A fitted model's guesses.

I3Li6N (P-43m) by ML-r2SCAN+D4 → predicted band gap 3.2 eV
Cu2Mn3 (P-3m1), manganese–copper anti-site defect pair, charge: 0 by ML-r2SCAN meta-GGA → energy cost of swapping two nearby atoms 0.3 eV
WN(0001) [P-6m2]/ZnO2H2(001) [P212121] contact by ML-r2SCAN+rVV10 with HSE06 band edges (remark: this method failed a lab check) → electron injection barrier 1.3 eV
CuMn2InSe4 (I-42m), (102) surface by ML-r2SCAN+rVV10 → ionization potential (IP) 5.4 eV
IrPt6Zn (C2/m) by ML-r2SCAN meta-GGA → bulk elastic modulus 262 GPa
Al3B6GdNd2O18 (C2/c) by ML-PBEsol+U (remark: without LO-TO splitting) → highest optical phonon frequency at Γ 1311 cm⁻¹
Ba5Sb2Sn (Pnma) by ML-r2SCAN+rVV10 → valence-band hole effective mass 1.1 mₑ
Rh(100) [Fm-3m] deposited on Nb3Au(110) [Pm-3n], fit 3 by ML-r2SCAN+rVV10 (remark: this method failed a lab check) → work of separation W_sep 6.2 J/m2
In2O3(0001) (corundum structure)–Pb(111) interface by ML-r2SCAN+rVV10 (remark: this method failed a lab check) → work of separation W_sep 1.0 J/m2
sodium bromide (Fm-3m) by ML-r2SCAN and r2SCAN+rVV10 → electronic contribution to the dielectric constant 2.7
As2Ba7ReSi7 (P3m1) by ML-r2SCAN meta-GGA → αV/3 at 300 K 13 10⁻⁶/K
amorphous Nb72Zr28 oxide by ML-r2SCAN meta-GGA (remark: a learned potential made the glass) → low-frequency dielectric constant 23